Surrogate-model predictions for possibly hypothetical materials (not first-principles results).

Crystal, Space group, Method, Remark, Result
Cs2PdSe8, I41/acd, ML-r2SCAN+rVV10, -, shear modulus 8 GPa
"Fe–Ta–La–B metallic glass (67 at.% Fe, 14 at.% Ta, 4 at.% La and 15 at.% B)", -, ML-r2SCAN, a learned potential made the glass; the modulus is about 15% above a fully relaxed glass's, Young's modulus 139 GPa
CuCd2F12, P-1, ML-HSE06, -, predicted band gap 1.8 eV
Na2BiInSe4, P2/m, ML-r2SCAN+rVV10, -, mean electron effective mass 0.3 m_e